LuOs2SiC in Cmcm was studied in ML-DFT-PBEsol, where its E_f equals -0.52 eV per atom. Within ML-r²SCAN+rVV10 with HSE06 band edges, monolayer WSSe (S side down) on In(001) (remark: this method failed a lab check) is found to have an n-SBH of 0.36 eV. NaBe4AsO7 in P63mc was studied in ML-DFT-r2SCAN, where its average electron effective mass equals 0.57 m₀. Within ML-r²SCAN+rVV10, the TiC(100)/1L-α-In2Se3 (octahedral In down) junction is found to have an unrelaxed separation energy per unit area of 0.57 J/m². Within ML-r²SCAN+rVV10 with HSE06 band edges, Pm-3m FeNi3(110) on P-4m2 InGaSb2(112) [zincblende (110)] (remark: this method failed a lab check) is found to have an n-SBH of 0.00 eV. Within ML-r²SCAN+rVV10 with HSE06 band edges, a film of ZrAl3(001) on hexagonal CdS(10-10) (remark: this method failed a lab check) is found to have an n-SBH of 0.17 eV. Within ML-DFT-r2SCAN, a Ru2B3/InP(110) Schottky junction is found to have a specific interfacial energy of 1.17 J/m². Hg2SrTeSe2 in Cmc21 was studied in ML-DFT-HSE06, where its estimated band gap equals 1.03 eV. Within an ML model of a dielectric-dependent hybrid with spin–orbit coupling, the junction between Ba0.5Ca0.5Hf0.25Sn0.75O3 and KxAg1−xTaO3 (x = 0.5), coherently strained to (001)-oriented SrTiO3 (remark: this method failed a lab check) is found to have a conduction band discontinuity ΔEc (positive if higher in K0.5Ag0.5TaO3) of -1.14 eV. Within ML-r²SCAN with HSE06 band edges, the V_P defect in Ca3Sn8P14 in P21/c (remark: further charges may be stable) is found to have a (-1/0) charge transition level above the VBM of 0.66 eV. Ca3Eu3Tm2Te16 in R3m was studied in ML-DFT-HSE06 (remark: 4f levels left out), where its estimated band gap equals 0.00 eV. Li in Mo at 700 K was studied in ML-DFT-r2SCAN, where its free energy of grain boundary segregation equals -0.57 eV. a MgS(100)/tetragonal BaTiO3(110) junction was studied in ML-r²SCAN+rVV10 (remark: this method failed a lab check), where its work of separation (WoS) equals 0.85 J/m². The H_i defect in Sm3Cu3Sb4 in I-43d was studied in an ML model of the study of a defect (r²SCAN, against HSE06's band edges) (remark: further charges may be stable), where its defect formation energy at mid-gap under the most favorable growth conditions equals 1.47 eV. Within ML-DFT-PBEsol, Zr3Rh2Ga3 in P63/mcm is found to have an estimated band gap of 0.00 eV. Within ML-r²SCAN+rVV10, Ra12Ca3MgO4 in Pm is found to have an E_f of -1.05 eV per atom. Within ML-r²SCAN+rVV10, amorphous Bi84N16 oxynitride with 48% N (remark: a learned potential made the glass) is found to have a formation energy of -0.64 eV per atom. Within ML-r²SCAN+rVV10, RbBGeTe4 in I-4 is found to have an isotope-pure κph at T = 300 K, averaged over directions (BTE, r2SCAN) of 0.71 W/(m·K). the junction between β-Al1.25In0.5Ga0.25O3 and β-Al0.25In0.25Ga1.5O3, coherently strained to (001)-oriented β-Al0.5Ga1.5O3 was studied in an ML model of a dielectric-dependent hybrid with spin–orbit coupling (remark: this method failed a lab check), where its valence band discontinuity ΔEv (positive if higher in β-Al1.25In0.5Ga0.25O3) equals -0.10 eV. HgGa2SSe3 in P1 was studied in ML-r²SCAN+rVV10, where its average electron effective mass equals 0.159 m₀. Sr2ScNbO6 in R3 (at 300 K) was studied in ML-r²SCAN+U, where its isotopically pure κph equals 2.88 W/(m·K). Cu9As4P2 in P2221 was studied in ML-r²SCAN+rVV10, where its E_f equals -0.01 eV per atom. Within ML-r²SCAN+rVV10 with HSE06 band edges, AlSb(110) deposited on BaZrO3(100), coincidence cell 2 is found to have a valence band discontinuity ΔEv (positive if higher in AlSb) of 3.28 eV. Within ML-r²SCAN with HSE06 band edges, a CaAl2/AlGaN2(000-1) Schottky junction (remark: this method failed a lab check) is found to have an n-SBH of 1.36 eV. Within ML-r²SCAN with HSE06 band edges, the C_Sb defect in Tm3Sb2PPb6O18 in C2/m (growth conditions giving the lowest defect formation energy) (remark: further charges may be stable) is found to have a formation energy with the Fermi level at midgap of 2.40 eV. B8 BeSe was studied in ML-r²SCAN+rVV10, where its shear modulus of elasticity equals 29.8 GPa. Within ML-r²SCAN+rVV10, a TiS3(001)/MgTiO3(10-14) junction (remark: this method failed a lab check) is found to have a work of separation (WoS) of 0.38 J/m². Within ML-DFT-r2SCAN, Mn3Al3Ni8Ir4Pd6 in P4/mmm is found to have a shear modulus of elasticity of 89 GPa. amorphous La38Ta29Si27Ti6 oxide was studied in ML-r²SCAN with HSE06's shift (remark: a learned potential made the glass; this method failed a lab check), where its estimated optical band gap Eg from the Tauc plot equals 4.88 eV. BL MoNBr3 was studied in ML-r²SCAN+rVV10 (remark: this method failed a lab check), where its reversible work of separation per unit interface area equals 0.184 J/m². a (0001)-oriented Ti3V6Hg2B16 surface in R-3m was studied in ML-RPBE, where its RPBE ΔE_ads(*H) equals 0.19 eV. Within ML-DFT-r2SCAN, Hf5Si6As6W3O40 in P4mm is found to have an estimated band gap of 2.97 eV.